Task: estimate the ML-DFT-HSE06 result for O on the Sn site (O(Sn)) in Zn₂SnO₄ (space group I4̄) (remark: further charges may be stable).
Answer: transition level above valence band (0/-1) 2.1 eV